{"formula": "monoclinic LaHgGaTiO6", "sg": "P21", "xc": "ML-DFT (r2SCAN)", "mean electron effective mass [electron masses]": 0.86}
{"formula": "KAc2SbTe2", "sg": "P-3m1", "case": "(01-11) surface", "xc": "ML-r²SCAN+rVV10", "surface energy [J/m²]": 0.53}
{"formula": "NbMo4Ni4P4", "sg": "I4/m", "xc": "ML-DFT (r2SCAN)", "bulk modulus [GPa]": 251}
{"formula": "cubic SmMn3", "sg": "Pm-3m", "case": "(2 2 1) face", "xc": "ML-DFT (r2SCAN)", "adsorption energy of H2O by r2SCAN [eV]": -0.80}
{"formula": "a-HfGeTaOx (Hf:Ge:Ta = 45:31:24)", "xc": "ML-r²SCAN+rVV10", "remark": "a learned potential made the glass", "density [g/cm³]": 7.24}
{"formula": "LiGdZrCN4", "sg": "I-4", "case": "(100) surface", "xc": "ML-DFT (r2SCAN)", "surface energy [J/m²]": 1.24}
{"formula": "Si3GeAs2P6Se4", "sg": "P-1", "case": "B on P's site, in the growth that favours it most", "xc": "ML-r²SCAN with HSE06 band edges", "remark": "further charges may be stable", "formation energy with Fermi level in mid gap [eV]": 2.25}
{"formula": "tetragonal C23H27N3O3S", "sg": "P4/mmm", "case": "(0 0 1) face", "xc": "ML-r²SCAN+rVV10", "ionization potential [eV]": 4.66}
{"formula": "tetragonal Rb5Te3", "sg": "I4/m", "xc": "ML-r²SCAN+rVV10", "mean electron effective mass [electron masses]": 0.36}
{"formula": "tetragonal AlVO4", "sg": "I-4", "case": "Mo_{V} center", "xc": "ML-r²SCAN with HSE06 band edges", "remark": "further charges may be stable", "transition level above valence band (+1/0) [eV]": 3.78}
{"formula": "amorphous Si70Sc24Mn6 oxide", "xc": "ML-DFT (r2SCAN)", "remark": "a learned potential made the glass", "predicted gap with tail states [eV]": 3.93}
{"formula": "monoclinic NaPbNdRhO6", "sg": "P21", "case": "(0 0 1) face", "xc": "ML-RPBE", "adsorption energy of H by RPBE [eV]": -1.57}
{"formula": "interface between Fe3Si and H-terminated diamond(111)", "xc": "ML-r²SCAN with HSE06 band edges", "remark": "this method failed a lab check", "electron barrier [eV]": 4.87}
{"formula": "Ba0.5Pb0.5ZrO3/BaZr0.75Sn0.25O3 on Ba0.5Pb0.5ZrO3(001)", "xc": "an ML model of a dielectric-dependent hybrid + spin-orbit coupling", "remark": "this method failed a lab check", "hole barrier from the first layer into the second [eV]": 0.76}
{"formula": "Ti3Au on amorphous ZrO2 with 2 O/nm² between them", "xc": "ML-DFT (r2SCAN)", "remark": "a learned potential made the glass", "unrelaxed work of separation [J/m²]": 4.12}
{"formula": "tetragonal LuYGaSbO7", "sg": "P4122", "xc": "ML-DFT (r2SCAN)", "static dielectric constant": 15.5}
{"formula": "monoclinic Rb2Li2Al2Mo3O14", "sg": "Cc", "xc": "ML-r²SCAN+rVV10", "predicted band gap [eV]": 4.57}
{"formula": "Co–Sc–Fe metallic glass (67 at.% Co, 20 at.% Sc and 13 at.% Fe)", "xc": "ML-DFT (r2SCAN)", "remark": "a learned potential made the glass", "formation energy [eV/atom]": -0.04}
{"formula": "monolayer WSSe (S side down) contacted by Zn(0001)", "xc": "ML-r²SCAN+rVV10 with HSE06 band edges", "remark": "this method failed a lab check", "electron barrier [eV]": 0.37}
{"formula": "triclinic Pb2UO2(AsO4)2", "sg": "P-1", "case": "Pb and U on each other's sites, charge: 0", "xc": "ML-DFT (r2SCAN)", "energy to exchange two nearby atoms [eV]": 3.18}
{"formula": "monoclinic Si16H13Br2AuO", "sg": "P21/m", "xc": "ML-r²SCAN+rVV10", "mean electron effective mass [electron masses]": 0.77}
{"formula": "tetragonal BaCu2O2(001)/monoclinic PbTi3O7(001) interface", "xc": "ML-r²SCAN+rVV10", "remark": "this method failed a lab check", "work of separation [J/m²]": 1.66}
{"formula": "cubic HgO", "sg": "Fm-3m", "case": "neutral V_{Hg} center, mercury chemical potential at its upper limit", "xc": "ML-r²SCAN+rVV10", "formation energy [eV]": 1.95}
{"formula": "a-SiC (atomic ratio Si:C = 7:93, ρ = 2.289 g/cm³)", "xc": "ML-r²SCAN+rVV10", "remark": "a learned potential made the glass", "Young's modulus [GPa]": 256}
{"formula": "body-centered cubic Ag3PO4(100)/PbFCl-type LaSF(001) heterojunction", "xc": "ML-r²SCAN+rVV10 with HSE06 band edges", "valence offset (film less substrate) [eV]": 0.18}
{"formula": "CuZn(110) on LiNbO3(11−20) (lithium niobate structure)", "xc": "ML-r²SCAN+rVV10 with HSE06 band edges", "electron barrier [eV]": 0.75}
{"formula": "TaRuTe4 (2L)", "xc": "ML-r²SCAN+rVV10", "remark": "this method failed a lab check", "work of separation [J/m²]": 0.365}
{"formula": "orthorhombic Ba8Sc12As5Se15", "sg": "Fddd", "xc": "ML-DFT (r2SCAN)", "resistivity at 300 K [μΩ cm]": 81}
{"formula": "monoclinic H17Ru2C19N", "sg": "Cm", "xc": "ML-DFT (r2SCAN)", "remark": "without LO-TO splitting", "highest zone-center phonon frequency [cm⁻¹]": 3271}
{"formula": "monoclinic SmAlGe2S7", "sg": "P21/c", "xc": "ML-hybrid DFT (HSE06)", "formation energy [eV per atom]": -1.03}
{"formula": "rhombohedral Cu3Sr16O19", "sg": "R-3", "xc": "ML-r²SCAN+U", "bulk modulus [GPa]": 91}
{"formula": "NiAl(110) on top of BeAl2O4(101) (olivine structure)", "xc": "ML-r²SCAN+rVV10 with HSE06 band edges", "electron barrier [eV]": 4.30}